Within ML-DFT (r2SCAN), a-SiO₂/(Nd,Nb)Ox/a-HfO₂ (Nd:Nb = 75:25 in the interlayer) (remark: a learned potential made the glass; this method failed a lab check; the HfO2 is largely crystalline) is found to have a threshold shift of -0.431 V.